Surrogate-model predictions

Fm-3m Al(111) on Fm-3m PrH2(111); ML-predicted r2SCAN+rVV10; work of separation: 1.36 J/m²
Hf₃Te₂(001) (I4/mmm) on a BaTiF₆(101̄0) (R3̄m) substrate; ML-predicted r2SCAN+rVV10 (remark: this method failed a lab check: work of separation); work of separation: 0.22 J/m²
Ru(0001)/rutile-type ZnF₂(110); ML-predicted r2SCAN+rVV10 (remark: this method failed a lab check: a work of adhesion's change between two substrates); work of separation: 0.93 J/m²
Mg(0001)/rutile-type OsO₂(101); ML-predicted r2SCAN+rVV10 (remark: this method has passed no lab check, and failed one on pairs that react); work of separation: 2.83 J/m²